α-CaF2(111) on orthorhombic PbBr2(001) by ML-r2SCAN+rVV10 with HSE06 band edges => valence band discontinuity ΔEv (positive if higher in the film) -2.89 eV
orthorhombic La2TiO5 by ML-hybrid DFT (HSE06) => optical dielectric constant 3.98
BeP2 (P43212), (105) surface, from the bulk band edges by ML-hybrid DFT (HSE06) => E_vac − E_VBM 5.97 eV
Nb59P33Ni8 metallic glass by ML-DFT (r2SCAN) (remark: a learned potential made the glass) => mass density (ρ) 7.29 g/cm^3
Pb2Fe2OSe2F2 (101) (I4/mmm, No. 139), from the bulk band edges by ML-hybrid DFT (HSE06) => E_vac − E_VBM 4.59 eV
orthorhombic Sr2Ge(100)/HfO2(001) [Pbca] interface by ML-r2SCAN+rVV10 (remark: this method failed a lab check) => ideal work of separation (W_sep) 1.13 J/m^2
ordered Sc0.125Al0.875N (Cm, No. 8), interchange of one Al atom and one Sc atom, charge: 0 by ML-DFT (r2SCAN) => close anti-site pair energy -0.69 eV
Tl(0001) on YTaO4(010) (M′-fergusonite structure) by ML-r2SCAN+rVV10 with HSE06 band edges => n-type Schottky barrier 0.89 eV
Ca0.5Pb0.5HfO3/PbTiO3 heterojunction, coherently strained to (001)-oriented KNbO3 by an ML model of a dielectric-dependent hybrid + spin-orbit coupling (remark: this method failed a lab check) => valence band discontinuity ΔEv (positive if higher in the first layer) -0.05 eV
1L-Bi2Te3/In(001) interface by ML-r2SCAN+rVV10 with HSE06 band edges (remark: this method failed a lab check) => n-type Schottky barrier -0.75 eV
amorphous B51Si49 oxynitride with 46% N by ML-r2SCAN+rVV10 (remark: a learned potential made the glass) => mass density (ρ) 2.25 g/cm^3
Pt(001) deposited on Mg-terminated aluminium diboride-type MgB2(0001) by ML-r2SCAN+rVV10 (remark: this method failed a lab check) => separation work 4.75 J/m^2
SiAs2Se5 (P-3) by ML-r2SCAN+rVV10 => formation enthalpy -0.20 eV/atom
Cu(111) deposited on rutile-type SnO2(100) by ML-r2SCAN+rVV10 (remark: this method failed a lab check) => separation work 1.35 J/m^2
amorphous SiO2/HfO2 with an oxide layer of 75% In and 25% Pr by ML-DFT (r2SCAN) (remark: a learned potential made the glass; this method failed a lab check; the HfO2 is largely crystalline) => change in threshold voltage -0.291 V
Mo (Pm-3n), dilute Pt solute by ML-DFT (r2SCAN) => heat of solution ΔH_sol from the pure element -0.48 eV
CeMn(NbO4)2 (P-3m1, No. 164) by ML-r2SCAN+U => effective mass (holes) 6.7 m0
Ti24BiSe2 (P42/nmc), (100) surface by an ML model of the study of adsorption in HSE06+D4 (starting from r2SCAN's structures) => HSE06-D4 Ead of O -3.70 eV
crystalline Mo3Sc gate electrode on ZrO2 by ML-DFT (r2SCAN) (remark: a learned potential made the glass; this method failed a lab check) => eWF 3.66 eV
CaAg2GeSe4 (I-42m, No. 121), vacant calcium site, in the growth that favours it most by ML-r2SCAN with HSE06 band edges (remark: further charges may be stable) => formation energy with the Fermi level at midgap -0.02 eV
Sc12O15N2 (R32, No. 155) by ML-r2SCAN, quasi-harmonic to first order => mean linear thermal expansion coefficient at 300 K from r2SCAN 7.4 ppm/K
NiBi gate electrode on Al2O3 by ML-DFT (r2SCAN) (remark: a learned potential made the glass) => unrelaxed interfacial separation energy per unit area 0.08 J/m^2
SrTiO3/PbSn0.5Ti0.5O3 heterojunction, coherently strained to (001)-oriented Ba0.5Sr0.5ZrO3 by an ML model of a dielectric-dependent hybrid + spin-orbit coupling (remark: this method failed a lab check) => valence band discontinuity ΔEv (positive if higher in the first layer) -0.24 eV
crystalline V3ZrC4 gate electrode on SiO2 by ML-DFT (r2SCAN) (remark: a learned potential made the glass; this method failed a lab check) => eWF 4.20 eV
LiAlSe2 (Pna21), (010) surface, from the bulk band edges by ML-DFT (r2SCAN) => E_vac − E_VBM 6.58 eV
Rb2Fe2Cl7 (C2/m, No. 12) by ML-r2SCAN+U+rVV10 => bulk modulus K 15.9 GPa
HgGa6 (R-3, No. 148) by ML-r2SCAN+rVV10 => elastic shear modulus 14.4 GPa
K6Ac3La3Np2S16 (P-1, No. 2) by ML-hybrid DFT (HSE06) => estimated band gap 2.65 eV
MnTiN2 (001) (P4/mmm, No. 123) by ML-RPBE => RPBE ΔE_ads(*H) -0.06 eV
HfPN3 (I212121) by ML-hybrid DFT (HSE06) => ε(0) 16.6
C16H17ClO (P-1, No. 2) by ML-r2SCAN+rVV10 => effective mass (holes) 9.5 m0
Ba3HfSe5 (P4/mbm, No. 127) by ML-DFT (r2SCAN) => formation enthalpy -2.06 eV/atom